Machine-learning estimates, not calculations

According to estimated r²SCAN+rVV10, P4$_2$/mnm molybdenum dioxide (101) on P-3m1 CaMg$_2$Bi$_2$ (0001) (remark: this method failed a lab check: work of separation) has a work of separation of 1.34 J/m². At the estimated r²SCAN+rVV10 level, P6/mmm tantalum diboride (10-12) on F-43m gallium antimonide (110) (remark: this method failed a lab check: work of separation) shows a work of separation of 1.81 J/m². According to estimated r²SCAN+rVV10, R-3m bismuth selenide (0001) on Ia-3 yttrium oxide (110) has a work of separation of 0.45 J/m². At the estimated r²SCAN+rVV10 level, I4/mmm Hf$_3$Te$_2$ (001) on F-43m beryllium selenide (100) (remark: this method failed a lab check: work of separation) shows a work of separation of 0.45 J/m².